Estimates, from a fitted model

compound | ML-estimated elastic constant c44 [gigapascals]
Ca0.75Cu0.25: 9.2
TaTe: 33.0
Al0.96Fe0.04 [#225]: 41.7